Rb$_3$In(OH)$_6$ (space group R$\bar{3}$c) | ML-HSE | estimated band gap: 4.94 eV
Ti2Ta4Ge5 (space group Ibam) | ML-r²SCAN | E$_{form}$: -0.49 eV per atom
KOH·4H$_2$O (space group P2$_1$/c) | ML-r2SCAN+rVV10 | electron band mass: 0.53 m_e
a-Mg$_{0.96}$La$_{0.04}$O$_{1.02}$ | ML-r2SCAN+rVV10 (remark: a learned potential made the glass) | ΔE$_{form}$: -2.85 eV per atom
CsTh2As3 (space group P63/mmc) | ML-r2SCAN+rVV10 | electron band mass: 0.48 m_e
Zn$_2$NCl (space group Pna2$_1$) | ML-r2SCAN+rVV10 | estimated band gap: 2.66 eV
Im-3m Nb(100) on Pnma SnS(100) | ML-r2SCAN+rVV10 with HSE06 band edges (remark: this method failed a lab check) | Schottky barrier Φ$_n$: 0.29 eV
AcAgO$_2$ (space group P6$_3$/mmc) | ML-HSE | estimated band gap: 3.78 eV
Sr$_8$Ca$_7$AgO$_{16}$ (space group C2/m) | ML-HSE | estimated band gap: 1.67 eV
CaLa$_7$Mg$_7$ScSn$_{48}$ (space group Imm2) | ML-r²SCAN | E$_{form}$: -0.29 eV per atom
Zr$_2$Zn$_3$Pd (001) (space group Pmm2) | ML-r²SCAN | surface formation energy: 1.73 J m⁻²
Ba$_3$GaN$_3$ (100) (space group Aea2) | ML-r²SCAN | VBM depth below vacuum: 1.70 eV
P2$_1$/c La$_2$SiO$_5$(010) with a Fddd TiSi$_2$(001) overlayer | ML-r2SCAN+rVV10 with HSE06 band edges (remark: this method failed a lab check) | Schottky barrier Φ$_n$: 1.96 eV
In$_{0.25}$Ga$_{0.75}$As$_{0.6875}$Sb$_{0.3125}$/InAsP (P content 62.5%) interface grown on InP(001) | ML-HSE06 with spin–orbit coupling (remark: this method failed a lab check) | conduction band discontinuity ΔE$_c$ (positive if higher in InAs$_{0.375}$P$_{0.625}$): -0.08 eV
AgAu$_5$Zn$_8$ (space group I$\bar{4}$) | ML-r²SCAN | E$_{form}$: -0.15 eV per atom
La$_{12}$MgFe$_6$ (space group Im$\bar{3}$) | ML-r²SCAN | Drude plasma energy ħΩ_p: 1.83 eV